{"formula": "Sr3W2N6", "sg": "Imm2", "xc": "ML-r²SCAN shifted to the HSE06 gap", "predicted absorption onset energy minus bandgap [eV]": 0.510}
{"formula": "Mg2Ti4V9As3C5", "sg": "No. 123", "xc": "ML-r²SCAN+rVV10", "Young's modulus of elasticity [GPa]": 228}
{"formula": "Na2Rh3Ge5", "sg": "No. 72", "xc": "ML-r²SCAN", "plasmonic quality factor −ε_1/ε_2 at 633 nm": 0.06}
{"formula": "Ni6Zn5Sn", "sg": "No. 65", "xc": "ML-r²SCAN", "longitudinal sound velocity [km s⁻¹]": 5.18}
{"formula": "Au2RhIn", "sg": "No. 59", "xc": "ML-r²SCAN", "D(E_F) with spin-orbit interaction [per eV per atom]": 0.394}
{"formula": "Ho3BeNbB4O14", "sg": "P21/c", "xc": "ML-r²SCAN", "first-moment Debye temperature [K]": 1008}
{"formula": "Ca2Mg6Zn9Si3Pd4", "sg": "No. 69", "xc": "ML-r²SCAN", "D(E_F) with spin-orbit interaction [per eV per atom]": 0.312}
{"formula": "BaZn4Sn4Ir2Rh2", "sg": "I4/mmm", "xc": "ML-r²SCAN", "T_vis of a 10 nm film [%]": 26.9}